Surrogate-model predictions

ML-predicted r2SCAN gives vacancy-mediated Cl diffusion on the Si sublattice in 4H-carborundum [P6₃mc] (q = -1) a migration barrier of 4.78 eV.
surrogate HSE06 gives Ti on Ga's site next to Y on Ga's site in wurtzite GaN [P63mc] a binding energy (isolated defects minus complex) for neutral pair from neutral constituents of 0.14 eV.
surrogate HSE06 gives Ag on Si's site next to Mg on Si's site in diamond cubic Si [Fd-3m] a binding energy (isolated defects minus complex) for Ag_Si⁰ + Mg_Si⁰ ⇌ (Ag_Si–Mg_Si)⁰ of 2.11 eV.
ML-HSE06 predicts that vacancy-mediated As diffusion on the Se sublattice in zinc-blende ZnSe [F4̄3m] (q = -1) has a migration barrier of 2.36 eV.
ML-estimated r2SCAN gives migration of the F interstitial in zinc-blende ZnS [F4̄3m] (q = +1) a migration barrier of 1.34 eV.
estimated r2SCAN predicts that Ru migration by the interstitial mechanism in BN [F-43m] (zinc-blende, charge 0) has a migration barrier of 1.64 eV.
ML-HSE06 gives F on P's site next to interstitial C in zinc-blende GaP [F-43m] a binding energy (isolated defects minus complex) for EF at the CBM of 1.74 eV.
estimated HSE06 gives interstitial Cu neighboring vanadium substituting for Ge in zinc-blende Si₀.₅Ge₀.₅ (ordered arrangement of the alloy atoms) (remark: shallow levels aren't counted) a transition level ε(0/2+) measured from the VBM of 0.16 eV.
estimated HSE06 predicts that Si substituting for O neighboring Al substituting for Sn in rutile stannic oxide has a binding energy (isolated defects minus complex) for Al_Sn⁻ + Si_O⁶⁺ ⇌ (Al_Sn–Si_O)⁵⁺ of 3.91 eV.
ML-estimated r2SCAN gives migration of the Cr interstitial in monoclinic hafnium dioxide [P2₁/c] (q = 0) a migration barrier of 2.56 eV.
ML-predicted HSE06 predicts that F on O's site next to interstitial K in α-quartz SiO2 [P3221] has a binding energy (isolated defects minus complex) for neutral pair from neutral constituents of 4.34 eV.
ML-HSE06 predicts that Ga on P's site next to Se on P's site in zinc-blende InP [F-43m] has a binding energy (isolated defects minus complex) for Ga_P⁻ + Se_P⁺ ⇌ (Ga_P–Se_P)⁰ of 0.34 eV.
surrogate r2SCAN predicts that migration of the Cr interstitial in wurtzite zinc(II) oxide [P6₃mc] (q = 0) has a migration barrier of 0.81 eV.
ML-estimated HSE06 predicts that interstitial vanadium neighboring the O vacancy in rutile germanium oxide [P4₂/mnm] (remark: shallow levels aren't counted) has a transition level ε(3+/5+) measured from the VBM of 1.13 eV.
ML-predicted HSE06 predicts that interstitial F neighboring S substituting for O in bixbyite indium sesquioxide (remark: shallow levels aren't counted) has a transition level ε(+/3+) measured down from the CBM of 1.56 eV.
ML-estimated HSE06 predicts that N on C's site next to interstitial F in C [Fd-3m] (remark: shallow levels aren't counted) has a transition level ε(−/0) measured from the VBM of 4.62 eV.
ML-estimated HSE06 gives interstitial N neighboring C substituting for O in bixbyite yttrium(III) oxide a binding energy (isolated defects minus complex) for C_O⁴⁺ + Nᵢ⁺ ⇌ (C_O–Nᵢ)⁵⁺ of 3.22 eV.
surrogate HSE06 gives the W vacancy neighboring Cd substituting for W in 2H-tungsten(IV) selenide (remark: shallow levels aren't counted) a transition level ε(3−/2−) measured from the VBM of 1.31 eV.
ML-estimated HSE06 gives interstitial Li neighboring W substituting for Ga in monoclinic gallia (remark: shallow levels aren't counted) a transition level ε(+/2+) measured from the VBM of 3.12 eV.
surrogate HSE06 predicts that migration of the Ga interstitial in diamond-cubic germanium [Fd3̄m] (q = +3) has a migration barrier of 0.79 eV.
ML-HSE06 predicts that Au migration by the interstitial mechanism in YF3 [Pnma] (orthorhombic, charge +1) has a migration barrier of 1.14 eV.
ML-predicted HSE06 gives a silicon–nitrogen divacancy in beta-trisilicon tetranitride [P6₃/m] a binding energy (isolated defects minus complex) for V_N⁻ + V_Si⁴⁻ ⇌ (V_N–V_Si)⁵⁻ of -0.39 eV.
ML-HSE06 predicts that N on O's site next to interstitial O in monoclinic ZrO2 [P21/c] (remark: shallow levels aren't counted) has a transition level ε(+/2+) measured from the VBM of 2.12 eV.
ML-predicted HSE06 gives Ti substituting for In neighboring Na substituting for In in InGaZnO₄ (indium gallium zinc oxide) [P2/m] (ordered arrangement of the alloy atoms) a binding energy (isolated defects minus complex) for neutral pair from neutral constituents of 3.04 eV.
surrogate HSE06 predicts that migration of the Si interstitial in zinc-blende aluminium arsenide [F4̄3m] (q = -1) has a migration barrier of 1.02 eV.
estimated HSE06 predicts that Mn on Al's site next to Zr on Al's site in wurtzite AlN [P63mc] has a binding energy (isolated defects minus complex) for Mn_Al²⁺ + Zr_Al⁺ ⇌ (Mn_Al–Zr_Al)³⁺ of -1.02 eV.
ML-estimated HSE06 predicts that Ca substituting for Al neighboring As substituting for Al in corundum (aluminium oxide) (remark: shallow levels aren't counted) has a transition level ε(−/+) measured from the VBM of 4.32 eV.
estimated HSE06 gives Fe substituting for Ga neighboring Al substituting for Ga in zinc-blende gallium(III) arsenide (remark: shallow levels aren't counted) a transition level ε(−/0) measured from the VBM of 0.5 eV.
ML-r2SCAN predicts that migration of the I interstitial in tetragonal stannous oxide [P4/nmm] (q = +1) has a migration barrier of 0.65 eV.
ML-HSE06 predicts that Sc substituting for Ti neighboring Ag substituting for Sr in antiferrodistortive strontium titanium oxide has a binding energy (isolated defects minus complex) for neutral pair from neutral constituents of 0.28 eV.
ML-predicted HSE06 gives interstitial Li neighboring Y substituting for Ga in CuAu-type In₀.₅Ga₀.₅As (ordered arrangement of the alloy atoms) a binding energy (isolated defects minus complex) for neutral pair from neutral constituents of 0.11 eV.
ML-predicted HSE06 gives In substituting for Zr neighboring Be substituting for Zr in ordered Hf₀.₅Zr₀.₅O₂ [Pc] (ordered arrangement of the alloy atoms) a binding energy (isolated defects minus complex) for neutral pair from neutral constituents of 1.24 eV.